Rough figures, taken from calculations and perturbed at random.

Method: approximate DFT-r2SCAN; property: metastable transition level above valence band (-1/-2); structure: a zinc divacancy (VZn–VZn) in zinc blende ZnS (F-43m, no. 216) (remark: v_Zn–v_Zn can rearrange into a lower defect); value: about 0.77 eV.
For the metastable transition level above valence band (+3/+2) of P on N's site next to a vacancy of N in wurtzite GaN (P63mc), approximate DFT-HSE06 yields about 0.00 eV.
For the metastable transition level above valence band (+1/0) for the N–Ba complex (NO–BaHf) in monoclinic HfO2 (remark: Ba_Hf–N_O(0) has rearranged away from the named sites; the host may rearrange around Ba_Hf–N_O(0)), the approximate DFT-r2SCAN value is about 1.06 eV.
According to approximate DFT-HSE06, the metastable transition level above valence band (-1/-2) for the O–Cd complex (OP–CdGa) in zinc blende GaP equals about 1.8 eV.
The approximate DFT-r2SCAN metastable transition level above valence band (+2/+1) for the Si–N complex (SiLa–NO) in hexagonal La2O3 (P-3m1, no. 164) is 1.83 eV.
In this work, the metastable transition level above valence band (-1/-2) for the H–Ag complex (H_i–Ag_Zn) in zinc blende ZnS (F-43m, no. 216) at the approximate DFT-HSE06 level is about 3.14 eV.
The predicted metastable transition level above valence band (-1/-2) for the N–Ge complex (N_i–Ge_Al) in 2H-AlN, using approximate DFT-r2SCAN, is 3.49 eV.
The approximate DFT-HSE06 functional places the metastable transition level above valence band (0/-1) for the Be–B complex (BeSi–BC) in 4H-SiC (remark: B_C–Be_Si can rearrange into a lower defect) at 0.09 eV.
In this work, the metastable transition level above valence band (+1/0) for the Lu–C complex (LuHf–CO) in m-HfO2 at the approximate DFT-r2SCAN level is 2.0 eV.
For the metastable transition level above valence band (-1/-2) for the Sr–Mg complex (SrHf–MgHf) in ordered Hf0.5Zr0.5O2 (Pc, no. 7, compositionally ordered alloy) (remark: the host may rearrange around Mg_Hf–Sr_Hf(-2)), the approximate DFT-r2SCAN value is about 0.60 eV.
Turning to the H–Si complex (H_i–Si_Hf) in monoclinic HfO2, the approximate DFT-HSE06 metastable transition level above valence band (+1/0) amounts to 4.88 eV.
If you need the metastable transition level above valence band (0/-1) for the Mg–Ge complex (MgAl–GeAl) in corundum (Al2O3), approximate DFT-r2SCAN gives 5.27 eV.
What does approximate DFT-HSE06 give for the metastable transition level above valence band (0/-1) of the Zr–Mg complex (ZrSc–MgSc) in C-type Sc2O3? 5.46 eV.
The approximate DFT-r2SCAN prediction for the metastable transition level above valence band (0/-1) of the Sr–Sn complex (SrHf–SnHf) in monoclinic HfO2 (P21/c, no. 14) (remark: the host may rearrange around Sn_Hf–Sr_Hf(0)) is about 0.4 eV.
